Machine-learning estimates, not calculations

Q: What does ML-estimated HSE06 hybrid DFT give for S on C's site next to interstitial Cl in 3C-SiC (F-43m)?
A: The binding energy (positive if they attract) (Fermi level at mid-gap) is -0.86 eV.

Task: estimate the surrogate HSE06 hybrid DFT result for the titanium–phosphorus complex (Ti_Al–P_O) in alpha-Al2O3.
Answer: binding energy (positive if they attract) (P_O(0) + Ti_Al(+1) → P_O–Ti_Al(+1)) 0.61 eV

Task: estimate the estimated r2SCAN meta-GGA result for Pt_i migration in GeO2 (P4_2/mnm) (rutile, q = 0).
Answer: migration barrier 0.8 eV

Task: estimate the ML-estimated HSE06 hybrid DFT result for the nitrogen–vacancy complex (N_i–Va_O) in monoclinic ZrO2 (P2_1/c).
Answer: binding energy (positive if they attract) (v_O(+2) + N_i(+3) → v_O–N_i(+5)) -0.12 eV